Neural-network predictions for materials that may not exist (not calculations).

ML-r²SCAN run on RuAuZn2 [P4/mmm] finished: single-crystal elastic constant C12 = 135 GPa
ML-r²SCAN run on rhombohedral Mg6C7 [R-3m] finished: single-crystal elastic constant C12 = 70 GPa
ML-r²SCAN run on hexagonal Al3PtMg3Si2 [P-62m] finished: single-crystal elastic constant C12 = 59 GPa
ML-r²SCAN+rVV10 run on orthorhombic EuRb4P2S8 [Ibam] finished: single-crystal elastic constant C12 = 15 GPa
ML-r²SCAN run on monoclinic Rh4Pt2SnTa8Mg2 [Cm] finished: single-crystal elastic constant C12 = 144 GPa
ML-r²SCAN run on cubic Mn13Ca [Fm-3c] finished: single-crystal elastic constant C12 = 18 GPa
ML-r²SCAN+rVV10 run on triclinic RuY6I10 [P-1] finished: single-crystal elastic constant C12 = 10 GPa
ML-r²SCAN+rVV10 run on monoclinic InZn3Ce4Sb8 [P2/m] finished: single-crystal elastic constant C12 = 36 GPa
ML-r²SCAN run on tetragonal Ir3NiGe2 [P-4m2] finished: single-crystal elastic constant C12 = 190 GPa
ML-r²SCAN run on hexagonal La2Mg3Ge3PRh [P-62m] finished: single-crystal elastic constant C12 = 48 GPa
ML-r²SCAN run on hexagonal Nb2MgC6 [P6/mmm] finished: single-crystal elastic constant C12 = 146 GPa
ML-r²SCAN run on rhombohedral Cu3RuMg2 [R-3m] finished: single-crystal elastic constant C12 = 93 GPa
ML-r²SCAN run on SrIr4Pd5 [P4/mmm] finished: single-crystal elastic constant C12 = 114 GPa
ML-r²SCAN run on triclinic Li2V2Fe7Ni8B2Ir5 [P1] finished: single-crystal elastic constant C12 = 161 GPa
ML-r²SCAN run on hexagonal AgFePdMg3La3 [P-6] finished: single-crystal elastic constant C12 = 36 GPa
ML-r²SCAN run on Mg3Pd4Ga2 [C2/m] finished: single-crystal elastic constant C12 = 95 GPa
ML-r²SCAN run on hexagonal AgScSi [P63/mmc] finished: single-crystal elastic constant C12 = 85 GPa
ML-r²SCAN+rVV10 run on orthorhombic Ga5As3S3 [Pmm2] finished: single-crystal elastic constant C12 = 9 GPa
ML-r²SCAN run on orthorhombic SnFe3Hf4 [Pmmm] finished: single-crystal elastic constant C12 = 87 GPa
ML-r²SCAN run on RuBiS [P21/c] finished: single-crystal elastic constant C12 = 70 GPa
ML-r²SCAN run on PdV2S5 [C2/m] finished: single-crystal elastic constant C12 = 30 GPa
ML-r²SCAN run on tetragonal IrCu8Ga9Sc3Mg3 [I-4m2] finished: single-crystal elastic constant C12 = 63 GPa
ML-r²SCAN run on La3Ni3In8 [C2/m] finished: single-crystal elastic constant C12 = 53 GPa
ML-r²SCAN+U run on BaTm2ZnO5 [Immm] finished: single-crystal elastic constant C12 = 65 GPa